Machine-learning estimates, not calculations

Formula, Functional, Remark, Ideal work of separation (W_sep) [J m-2]
Ni₃Sn₄(100) [C2/m] covered by Hf₅Si₃(10-10) [P6₃/mcm], estimated r2SCAN+rVV10, -, 3.96
P63/mmc InGaO3(0001) on Fddd Ag2SeO4(001), estimated r2SCAN+rVV10, -, 1.05
ZnGeO₃(0001) [R-3] covered by Mo(111) [Im-3m], estimated r2SCAN+rVV10, this method failed a lab check: work of separation, 2.02
Ca₂Nb₂O₇(110) [Fd-3m] covered by Ni₃Se₂(11-20) [R32], estimated r2SCAN+rVV10, this method failed a lab check: work of separation, 1.04
Pmmn Ag3Sn(100) on P-6m2 MoC(10-10), estimated r2SCAN+rVV10, -, 2.17
P42/mnm MgF2(110) on F-43m YNiSb(100), estimated r2SCAN+rVV10, -, 0.75
Ba₂NF(01-12) [R-3m] covered by CdBr₂(0001) [P6₃mc], estimated r2SCAN+rVV10, -, 0.39
Fd-3m LaPt2(100) on P4/mmm FePt(100), estimated r2SCAN+rVV10, -, 3.23